Calculated results with some random noise added

Within approximate r2SCAN, In_Zn + V_Zn complex [-1] in ZnSe in F-43m (zinc-blende) is found to have a hopping barrier for long-range diffusion (in all three dimensions) of 1.59 eV.
Within approximate r2SCAN, interstitial Pd atoms in charge state +1 in ZnO in P63mc (wurtzite, unpaired electrons: 1) is found to have a migration barrier (within the (0 0 1) plane) of 0.12 eV.
Ru_int^+2 in TiO2 (rutile) was studied in approximate HSE06 (remark: The test that the top is a first-order saddle didn't settle), where its long-range migration barrier (along [0 0 1]) equals 3.52 eV.
Interstitial Ga in the +1 charge state in Sc2O3 in Ia-3 (bixbyite) was studied in approximate r2SCAN, where its migration barrier (in all three dimensions) equals 0.67 eV.
The +2 state of interstitial Be atoms in ZrO2 (monoclinic) was studied in approximate HSE06, where its migration enthalpy (along [0 0 1]) equals 0.38 eV.
Within approximate r2SCAN, B_C with a neighbouring V_C carrying total charge -1 in 4H-SiC is found to have an energy barrier for diffusion (excluding formation) (within the (0 0 1) plane) of 4.21 eV.